Estimates from a network trained on simulations for materials that may not exist (not simulated directly)

formula; space group; functional; remark; result
two-layer Zr2SiAsTe2 slab; -; ML-r2SCAN+rVV10; this method failed a lab check; ideal work of separation 0.41 J/m^2
Al0.34Ge0.21As0.45 glass; -; ML-r2SCAN+rVV10; a learned potential made the glass; energy of formation ΔE_f -0.3 eV atom⁻¹
triclinic intermetallic Sr16Ca4Ni3Ir(100) slab; P1; ML-r2SCAN; -; surface energy γ 0.4 J/m^2
rhombohedral La6BiO12 (lanthanum bismuth oxide); R-3; ML-r2SCAN; without LO-TO splitting; highest phonon wavenumber at q = 0 (without LO–TO splitting) 571 1/cm